# Machine-learning estimates for real and hypothetical materials (not first-principles results)

compound & space group & method & ε(0) \\
\hline
MgSnGeO5 & C2/c, no. 15 & ML-r²SCAN & 12 \\
CaMg3Zn9Cr2Se16 & Imm2, no. 44 & ML-r²SCAN and HSE06 & 9 \\
Mg3Al2Se6 & R3, no. 146 & ML-r²SCAN & 7 \\
gallium iron oxide & C2/m, no. 12 & ML-r²SCAN & 13 \\
SrGdCuTe3 & Cmcm, no. 63 & ML-r²SCAN+rVV10 and PBEsol & 18 \\
FrRb2H3 & P-3m1, no. 164 & ML-r²SCAN & 9 \\
rubidium cadmium trichloride & Pmc2_1, no. 26 & ML-r²SCAN and r²SCAN+rVV10 & 7 \\
Zn2VO4 & Imma & ML-r²SCAN and r²SCAN+rVV10 & 23 \\
FrKRbMn2F7 & P1 & ML-r²SCAN+U and HSE06 & 10 \\
Ra(N3)F & P6_3/mmc, no. 194 & ML-HSE06 & 9 \\
Ca2MnO2(BO3) & Pbam & ML-r²SCAN+U and HSE06 & 12 \\
Ba2LaGaTe5 & P-1, no. 2 & ML-r²SCAN and r²SCAN+rVV10 & 14 \\
BaRa3La2Se2O12 & Pc & ML-r²SCAN+U and HSE06 & 25 \\
SrAl4ThN6 & Cm, no. 8 & ML-PBEsol & 17 \\
NaGaS2 & I-42d & ML-r²SCANh & 8 \\
ordered inverse spinel Mg2MnO4 & - & ML-r²SCAN+U, with HSE06's ε∞ & 9 \\
Cs2Ag4I3Cl3 & P2_1, no. 4 & ML-r²SCAN & 8 \\
lithium orthomolybdate & Fd-3m, no. 227 & ML-r²SCAN & 10 \\
magnesium pyrovanadate & C2/c, no. 15 & ML-r²SCAN & 8 \\
MoTiGeO5 & Pnma & ML-r²SCAN+U, with HSE06's ε∞ & 17 \\
KPuO2(VO3) & P6_3/mmc, no. 194 & ML-r²SCAN and HSE06 & 10 \\
ZnSc2F8 & C2/m & ML-r²SCAN & 10 \\
Li2CoGeS4 & Pc, no. 7 & ML-r²SCAN and PBEsol+U & 8 \\
MgFe(SeO4)2 & I-4m2, no. 119 & ML-r²SCAN+U and HSE06 & 11 \\